Estimates, from a fitted model

Columns: ML-estimated band gap [eV]; ML-estimated thermal conductivity [W/(m K)]; ML-estimated Debye temperature [K]
AgNiO1.8S0.2 | 1.8 1.86 289
ZrW1.94Mo0.06O8 | 3.9 3.93 324
InP0.43As0.57 | 0.79 15.7 263
NaBiBr4O12 | 4.0 0.97 234
KCdB5O9 | 3.9 3.56 441
Cd3Hg0.95Mg0.05Se4 | 1.1 1.35 169
LiB3P2S10 | 3.4 2.58 268
Ca2BiV3O11 | 2.6 1.79 373
Rb2PdSe2 | 1.5 1.35 177
BaCu2Ge0.08Sn0.92Se4 | 1.6 0.77 217
HfAg2Te3 | 0.51 0.484 147
BiNaSSe | 0.8 0.79 223
Ag0.6Cu1.4HgSnTe4 | 0.38 0.99 171
Ba2CePd0.75Pt0.25O6 | 1.9 2.42 339
CsAgBi2S2.8Se1.2 | 1.0 0.363 173
Cs0.96K0.04CeCdSe3 (Cmcm) | 2.4 0.86 158
SrAuClN | 1.9 1.95 196
Na2CrSO4F3 | 3.3 1.89 408
Cs2Cd3I8 | 3.3 0.327 98.1
Cs0.06K0.94Cl | 8.3 3.87 218
Ag2TeF2(SeO3)2 | 3.4 0.54 204
AgGeIrS4 | 1.5 1.54 258
CsFe0.25Ga0.75ClN (Pnma) | 2.5 1.44 198
Cd3KSn2O6 | 2.5 1.68 270
BaNd3Ti2S8I3 | 1.3 0.59 224
B1.7Al0.3Se3 | 2.3 3.31 230
TlBiS0.2Se1.8 | 0.19 0.58 160
Rh2Se3 | 0.53 3.99 302
MgSeO3 | 5.4 3.07 509
H7Sn6ReIBr2O3 | 1.8 1.06 166
Cu8S6Sn | 1.2 0.96 269
GaP0.99N0.01 | 2.2 49.9 443